These notes report only estimates from a machine-learned model of what the named methods would give, not calculations or measurements. Some random noise has been added.

For the binding energy (> 0 is attractive) for neutral pair from neutral constituents of Se on As's site next to interstitial Ru in cubic BAs (F-43m), ML-predicted hybrid DFT (HSE06) yields 0.64 eV.
Within the ML-predicted hybrid DFT (HSE06) approximation, the overall binding energy for a vacant site bordered by one Sb and one Se in substitutional positions in germanium (remark: all defects neutral) takes the value 3.62 eV.
In the case of a nearest-neighbor O_Si–Zn_i pair in diamond cubic elemental silicon (#227), the Eb (positive if bound) for neutral defects from ML-predicted hybrid DFT (HSE06) is 2.8 eV.
In ML-predicted hybrid DFT (HSE06), the Eb (neutral defects, positive if bound) associated with a Cr_Si-Na_i pair in zinc blende Si0.5Ge0.5 (an ordered alloy) is about 1.2 eV.
The predicted best-site segregation energy for substitutional Mg at the a-Al0.8Y0.2O1.5/Ge(100) interface (remark: an idealized interface; a learned potential made the glass), using ML-predicted DFT (r2SCAN), is -3.0 eV.
The relaxed separation work (lower of the values for leaving the impurity on the film or on the substrate) that ML-predicted DFT (r2SCAN) assigns to the NiAl(110)-on-rutile-structured MgF2(100) interface carrying Mg at 0.58 monolayer coverage (remark: not checked against measurements) is about 0.53 J/m².
Estimated association energy (energy released on pairing) for neutral pair from neutral constituents for Vac$_\text{O}$–Sr$_\text{Sn}$ in rutile SnO$_2$ (ML-predicted hybrid DFT (HSE06)): 4.39 eV.
For the complex formed by vanadium at the silicon position and chromium at the germanium position in zinc-blende SiGe (ordered alloy structure), the E$_{bind}$ (positive = bound) for neutral pair from neutral constituents expected from ML-predicted hybrid DFT (HSE06) is about 3.1 eV.
For the work of separation for the interface between Pd(111) and wurtzite-structured ZnO(10-10) containing S impurities at 4.0e14 cm⁻² (remark: this method failed a lab check: a work of adhesion's change between two substrates), the ML-predicted r²SCAN+rVV10 value is about 0.76 J/m².
For the pairing energy (positive = bound) for neutral pair from neutral constituents for the copper-platinum pair (Cuᵢ–Ptᵢ) in rhombohedral AlLaO₃, the ML-predicted hybrid DFT (HSE06) value is 0.8 eV.
We consider the Al(111)/rutile-structured SnO2(110) junction incorporating 7.0e14 atoms/cm² of Mn (remark: this method failed a lab check: a work of adhesion's change between two substrates), for which the ML-predicted r²SCAN+rVV10 work of adhesion (energy per area to part the interface into relaxed surfaces, leaving the impurity where the energy is lower) is about 2.3 J/m².
Method: ML-predicted hybrid DFT (HSE06); property: association energy (> 0 is attractive) for neutral defects; structure: the Cu_i–N_i pair in tetragonal SnO; value: 1.27 eV.
Note on a pair of adjacent defects in monolayer WS2 comprising one H atom in place of a host S atom and the Au adatom: complex binding energy (sum of the two neutral formation energies minus that of the neutral pair) with ML-predicted hybrid DFT (HSE06) is 1.93 eV.
If ML-predicted DFT (r2SCAN) is used for interstitial Cu at the interface between a-Si0.6Ca0.4O1.16N0.29 and SiGe(100) (remark: an idealized interface; a learned potential made the glass), the resulting segregation energy (negative when the best interface site is more stable than a site inside the semiconductor) is about -1.0 eV.
Note on the (Cᵢ–Naᵢ) defect complex in bixbyite indium oxide (Ia-3): binding energy of the complex (positive = bound) for neutral pair from neutral constituents with ML-predicted hybrid DFT (HSE06) is about 0.1 eV.
